Machine-learning estimates, not calculations

rutile SnO2 (P42/mnm), Cl at a site normally held by O paired with substitutional Cl on the O site at nearest-neighbour distance | ML-predicted HSE06 | binding energy (attraction positive) for Cl_O(+1) + Cl_O(+1) → Cl_O–Cl_O(+2): -0.12 eV
2H-MoS2 (P63/mmc), complex of Ge substituting for Mo and Se replacing a S atom | ML-predicted HSE06 | binding energy (positive if they attract) (between neutral defects): -0.05 eV